ML-r²SCAN+rVV10 gives amorphous Al88W12 oxide (remark: a learned potential made the glass) a density of 3.95 g/cm³.
ML-DFT-r2SCAN gives amorphous W35B52Ir11Hf2 (remark: a learned potential made the glass) a density of 14.46 g/cm³.
ML-r²SCAN+rVV10 predicts that a-In₂O₃-SnO₂-SiO₂ (molar ratio 30.7:54.9:14.4) (remark: a learned potential made the glass) has a density of 6.29 g/cm³.
ML-r²SCAN+rVV10 predicts that amorphous Al92Ta8 oxide (remark: a learned potential made the glass) has a density of 3.80 g/cm³.
ML-DFT-r2SCAN gives a-B₆₃Y₂₉Nb₈ (remark: a learned potential made the glass) a density of 4.86 g/cm³.
ML-r²SCAN+rVV10 gives amorphous WO₃/In₂O₃-doped Bi₂O₃ (13.1 mol% WO₃ and 9.3 mol% In₂O₃) (remark: a learned potential made the glass) a density of 8.19 g/cm³.
ML-r²SCAN+rVV10 gives amorphous In89La11 oxide (remark: a learned potential made the glass) a density of 6.79 g/cm³.
ML-r²SCAN+rVV10 predicts that a-SiO₂-P₂O₅-B₂O₃ (molar ratio 85.7:10.9:3.4) (remark: a learned potential made the glass) has a density of 2.26 g/cm³.